{"formula": "trigonal CaSb2O6(10-11)/tetragonal AlInAs2(100) [zincblende (110)]", "xc": "ML-r2SCAN+rVV10 with HSE06 band edges", "ΔE_v (CaSb2O6 relative to AlInAs2) [eV]": -3.56}
{"formula": "Sr2CrO4", "sg": "P21/c", "xc": "ML-r2SCAN+U", "B_0 [GPa]": 86}